Every entry in this file is a machine-learned estimate of what the listed functional would return, not a calculated or measured result. Some random noise has been added.

The value we adopt for the ML-HSE06 hybrid DFT interstitial binding energy (relative to the existing neutral cluster and a distant neutral interstitial, positive if bound) of a vacant site bordered by four Si in substitutional positions in diamond-cubic Ge (Fd-3m) with an extra Ru atom between lattice sites attached is 4.8 eV.
ML-HSE06 hybrid DFT puts the binding energy (positive if they attract) (between neutral defects) for a complex of H in an interstitial position and Cr in an interstitial position in silicon at about 1.4 eV.
For the binding energy (positive = bound) for neutral defects for a tungsten substitutional on germanium neighboring a tin substitutional on germanium in zincblende Si0.5Ge0.5 (#216, ordered mixed crystal), the ML-HSE06 hybrid DFT value is about 0.17 eV.
Next is gold replacing germanium paired with lithium replacing silicon in zinc blende GeSi (modeled as an ordered alloy), where ML-HSE06 hybrid DFT puts the complex binding energy for neutral pair from neutral constituents (energy released on pairing) at 1.14 eV.
For reference, the ML-HSE06 hybrid DFT complex binding energy (neutral pair from neutral constituents, isolated defects minus complex) for Ag on Si's site next to Al on Ge's site in zinc-blende SiGe (F-43m, an ordered alloy) is 0.4 eV.
For the complex formed when the Mn interstitial joins a vacancy with two B on neighbouring lattice sites in Ge, the ML-HSE06 hybrid DFT interstitial detachment energy (cost of moving the added interstitial far from the cluster, all species neutral) is about 4.4 eV.
System: the niobium-sulfur pair (Nb(Si)–Sᵢ) in diamond cubic Si (Fd3̄m); functional: ML-HSE06 hybrid DFT; binding energy (positive if they attract) (between neutral defects): about 2.74 eV.
ML-HSE06 hybrid DFT puts the binding energy (positive if they attract) (between neutral defects) for a vacancy–strontium defect pair (V_Ge–Sr_Si) in zinc-blende Si₀.₅Ge₀.₅ (ordered alloy) at 3.2 eV.
Using ML-HSE06 hybrid DFT, we find that the binding energy (neutral pair from neutral constituents, positive = bound) for interstitial Au next to interstitial vanadium in zinc-blende SiGe (F-43m, an ordered alloy) is 1.2 eV.
When the Fe_i–C_i center in zinc-blende Si0.5Ge0.5 (ordered alloy phase) is treated with ML-HSE06 hybrid DFT, the binding energy (positive if they attract) (between neutral defects) is 1.74 eV.
